Output of a DFT surrogate (not calculations).

We ran ML-r2SCAN+U on Ca4Mn3Si4As4O21 (No. 2) and found that its separation of the two highest valence bands in the VBM spin channel is 0.044 eV. We ran ML-r2SCAN+rVV10 on MnPuInSe3 (No. 11) and found that its separation of the two highest valence bands in the VBM spin channel is 0.113 eV. We ran ML-r2SCAN+U on Mn3CrSn4Pt4O24 (No. 217) and found that its separation of the two highest valence bands in the VBM spin channel is 0.009 eV. We ran ML-r2SCAN+U on Mg2TiVFe2O8 (No. 5) and found that its separation of the two highest valence bands in the VBM spin channel is 0.034 eV. When Ga18H20MnN4O8 (No. 2) is calculated with ML-r2SCAN+rVV10, the separation of the two highest valence bands in the VBM spin channel is 0.175 eV. We ran ML-DFT-r2SCAN on Gd(SeO4)F (No. 12) and found that its separation of the two highest valence bands in the VBM spin channel is 0.015 eV. When Lu2WPuO8 (No. 47) is calculated with ML-DFT-r2SCAN, the separation of the two highest valence bands in the VBM spin channel is 0.128 eV. We ran ML-r2SCAN+U on Be14CoGeO16 (No. 47) and found that its separation of the two highest valence bands in the VBM spin channel is 0.284 eV. When SrMn2Cl6 (No. 162) is calculated with ML-r2SCAN+U+rVV10, the separation of the two highest valence bands in the VBM spin channel is 0.002 eV. We ran ML-r2SCAN+rVV10 on C8H16NiMnN12S8 (No. 82) and found that its separation of the two highest valence bands in the VBM spin channel is 0.120 eV. We ran ML-r2SCAN+U on Li3Zr6Ta9Fe5Bi2O45 (P-1) and found that its separation of the two highest valence bands in the VBM spin channel is 0.304 eV. We ran ML-DFT-r2SCAN on Cd3Cu3(AsO4)4 (No. 5) and found that its separation of the two highest valence bands in the VBM spin channel is 0.057 eV. We ran ML-r2SCAN+U on Cr2ZrO5 (No. 63) and found that its separation of the two highest valence bands in the VBM spin channel is 0.044 eV. We ran ML-r2SCAN+U on Ba2AcNpO6 (No. 225) and found that its separation of the two highest valence bands in the VBM spin channel is 0.795 eV. When LaMg2CrN4 (Pmn21) is calculated with ML-DFT-r2SCAN, the separation of the two highest valence bands in the VBM spin channel is 0.013 eV. When Ba3CdRuSbO9 (No. 164) is calculated with ML-r2SCAN+U, the separation of the two highest valence bands in the VBM spin channel is 0.008 eV. We ran ML-r2SCAN+U on Co2CuMgMn2F14 (P-1) and found that its separation of the two highest valence bands in the VBM spin channel is 0.186 eV. When CuSrF4 (No. 140) is calculated with ML-DFT-r2SCAN, the separation of the two highest valence bands in the VBM spin channel is 0.000 eV. When Ca3Cu3(PO4)4 (No. 14) is calculated with ML-DFT-r2SCAN, the separation of the two highest valence bands in the VBM spin channel is 0.001 eV. When Li2FeNiF6 (No. 57) is calculated with ML-r2SCAN+U, the separation of the two highest valence bands in the VBM spin channel is 0.001 eV. We ran ML-r2SCAN+U on Li3Cr2Fe2O8 (P-1) and found that its separation of the two highest valence bands in the VBM spin channel is 0.072 eV. When B24H34CoN2O10 (No. 2) is calculated with ML-r2SCAN+rVV10, the separation of the two highest valence bands in the VBM spin channel is 0.193 eV. We ran ML-r2SCAN+U on Bi2MnScCr6 (No. 15) and found that its separation of the two highest valence bands in the VBM spin channel is 0.019 eV. When Ag2MnNpCl8 (No. 10) is calculated with ML-r2SCAN+U+rVV10, the separation of the two highest valence bands in the VBM spin channel is 0.104 eV.